Formula & Space group & Case & Theory & Remark & Result \\
\hline
wurtz-stannite Cu$_{2}$HgSiSe$_{4}$ & - & Zn$_\text{Cu}$ center & ML-r²SCAN with HSE06 band edges & further charges may be stable & E(+/0) - E$_{VBM}$ 1.03 eV \\
FeAgZn4 & P4/mmm & (100) surface & ML-r2SCAN meta-GGA & - & vacuum work function 4.14 eV \\